# Surrogate-model predictions for known or invented materials (not first-principles results)

ML-DFT-r2SCAN run on EuThSi2O7 (C2) finished: effective mass of electrons = 0.56 mₑ
ML-DFT-HSE06 run on RhSbSe (No. 198), F(Se) (remark: further charges may be stable) finished: acceptor ionization energy (-1/0) = 1.13 eV
ML-r2SCAN+rVV10 run on amorphous 30.3Al2O3–40TiO2–22.1ZrO2–7.6B2O3 (mol%) (remark: a learned potential made the glass) finished: mass density = 3.74 g/cm³
ML-DFT-r2SCAN run on Ag2Sc6S (No. 149) finished: shear elastic modulus = 29.9 GPa
ML-r2SCAN with HSE06's shift run on amorphous 40.6La2O3–34.8TiO2–20.3ZrO2–4.3Sc2O3 (mol%) (remark: a learned potential made the glass; this method failed a lab check) finished: predicted E_g (Tauc) = 4.70 eV
ML-HSE06 + SOC run on Si0.5625Ge0.40625Sn0.03125/Si heterostructure, coherently strained to (001)-oriented Si0.8125Ge0.1875 (remark: this method failed a lab check) finished: valence band offset E_v(Si0.5625Ge0.40625Sn0.03125) − E_v(Si) = 0.45 eV
ML-DFT-r2SCAN run on SnY (No. 11), one tin and one yttrium atom with their lattice sites swapped, charge: 0 finished: energy cost of swapping two nearby atoms = 4.24 eV
ML-DFT-r2SCAN run on crystalline Be3Ti on a-HfSiO4, interfacial oxygen 4.5 nm⁻² (remark: a learned potential made the glass) finished: unrelaxed interfacial separation energy per unit area = 2.17 J/m2
ML-DFT-r2SCAN run on Au4LaAs (No. 216) finished: Drude plasma energy ħΩ_p = 1.24 eV
ML-DD-RSH-CAM run on PaErO4 (No. 123), Zr(Er) (remark: further charges may be stable; 4f levels left out) finished: (0/+1) defect level above the top of the valence band = 4.42 eV
ML-r2SCAN+rVV10 run on rhombohedral RbSmS2(10-11) on cubic GaAs(100) (remark: this method failed a lab check) finished: ideal work of separation (W_sep) = 0.61 J/m2
ML-DFT-PBEsol run on NiTi2Ta2C2 (No. 10) finished: ρ(300 K) = 45.2 μΩ·cm
ML-DFT-r2SCAN run on C6N4 (P42/mnm), (100) surface finished: E_vac − E_VBM = 8.82 eV
an ML model of a dielectric-dependent hybrid + SOC run on β-AlxIn1−xGaO3 (x = 0.5)/β-AlxIn1−xGaO3 (x = 0.75) heterostructure, coherently strained to (010)-oriented β-In0.25Ga1.75O3 (remark: this method failed a lab check) finished: valence band offset E_v(β-Al0.5In0.5GaO3) − E_v(β-Al0.75In0.25GaO3) = 0.16 eV
ML-DFT-r2SCAN run on IrGa8In2La2Br (No. 8), (20-1) slab finished: surface energy = 0.64 J/m2
ML-DFT-r2SCAN run on amorphous SiO2/HfO2 gate stack with 75% W–25% Ba oxide dipole layer (remark: a learned potential made the glass; this method failed a lab check; the HfO2 is largely crystalline) finished: threshold voltage shift ΔV_th = -0.631 V
ML-DFT-r2SCAN run on Sc8FeSi16Ir8Ru7 (No. 119) finished: shear elastic modulus = 92 GPa
ML-HSE06 + SOC run on InxGa1−xAs (x = 0.6875)/AlAs heterostructure, coherently strained to (110)-oriented AlAs0.8125Sb0.1875 (remark: this method failed a lab check) finished: conduction band offset E_c(AlAs) − E_c(In0.6875Ga0.3125As) = 0.70 eV
an ML model of an optimally tuned hybrid run on BaGeSeN (No. 14) finished: predicted band gap = 2.74 eV
ML-DFT-r2SCAN run on MgLiNaSe2 (No. 156) finished: direction-averaged phonon thermal conductivity of the isotopically pure crystal at room temperature from the Boltzmann transport equation with r2SCAN = 3.3 W/m·K
ML-DFT-HSE06 run on SnSr3O4 (No. 57), (104) slab, from the bulk band edges finished: E_vac − E_VBM = 3.98 eV
ML-r2SCAN+rVV10 run on rhombohedral SnSb2Te4(0001) on orthorhombic Al2TiO5(010) (remark: this method failed a lab check) finished: ideal work of separation (W_sep) = 0.23 J/m2
ML-DFT-PBEsol run on RuNdSi2 (No. 149), (2-1-12) slab finished: work function Φ = 3.98 eV
ML-r2SCAN+rVV10 with HSE06 band edges run on monolayer arsenene on Au(111) (remark: this method failed a lab check) finished: electron Schottky barrier = 0.71 eV
ML-DFT-HSE06 run on amorphous As28Ge11Se7Te54 (remark: a learned potential made the glass) finished: predicted bandgap energy with band tails omitted = 1.42 eV
ML-r2SCAN+rVV10 run on cubic BaSnO3(110) on cubic Li2Te(111), coincidence cell 2 (remark: this method failed a lab check) finished: ideal work of separation (W_sep) = 0.82 J/m2
ML-DFT-r2SCAN run on Pb2Mg3Sn (No. 224), (211) slab finished: surface energy = 0.45 J/m2
ML-DFT-r2SCAN run on SrRh2 (Fd-3m), (111) surface finished: energy of hydrogen adsorption with the regularized-restored SCAN (r²SCAN) functional = -0.90 eV
ML-r2SCAN+rVV10 run on Hf2NiNa2O6 (No. 20) finished: shear elastic modulus = 65 GPa
ML-DFT-r2SCAN run on amorphous B70Ge27La3 oxide (remark: a learned potential made the glass) finished: ε(0) = 4.61
ML-r2SCAN+rVV10 on a learned potential's paths run on EuOI (P4/nmm), I migration by the interstitial mechanism, path: the easiest finished: migration barrier E_m = 0.17 eV
ML-DFT-r2SCAN run on Mg3AgAl3Ge2 (P-62m), (10-10) surface finished: work function Φ = 3.72 eV